A fitted model's guesses for possibly hypothetical materials (not first-principles results):

GaNi3Sc4(02-21) slab (R-3m) / ML-BEEF-vdW, on RPBE's structures / adsorption energy of CO by BEEF-vdW: -2.02 eV
CuP2Sn(0 0 1) slab (I-42d) / an ML model of the study of adsorption in HSE06 (starting from r²SCAN's structures) / adsorption energy of OH by HSE06: -0.19 eV
MgNb3Ru4(1 0 0) slab (I4/mmm) / ML-RPBE / adsorption energy of N by RPBE: -1.51 eV
GaAs (F-43m), (110) surface / an ML model of the study of adsorption in HSE06+D4 (starting from r²SCAN+rVV10's structures) / adsorption energy of O by HSE06+D4: 1.20 eV